Surrogate-model predictions

When Nb at a Hf site paired with a Mn atom at an interstitial site in o-HfO2 in Pca21 is calculated with ML-estimated HSE06, the charge-neutral pair binding energy is 0.59 eV.

When the N_O-K_i complex in α-Al2O3 is calculated with ML-HSE06, the neutral-state association energy is 5.81 eV.

When the Be_Si-Lu_C pair in 4H-SiC is calculated with ML-predicted HSE06, the binding energy for Be_Si(-1) + Lu_C(+1) → Be_Si–Lu_C(0) is 3.44 eV.

When a complex of tungsten at a gallium site and a manganese interstitial in β-Ga2O3 is calculated with estimated HSE06, the binding energy (positive if they attract) (W_Ga(+1) + Mn_i(+2) → W_Ga–Mn_i(+3)) is -0.73 eV.